Estimates, from a fitted model

Note that the room-temperature ML-estimated E_g of Zn3SnAs2Se8 is 1.50 eV.
The ML-estimated lattice constant of YbZn2Bi2 (P-3m1) is 4.55 Å.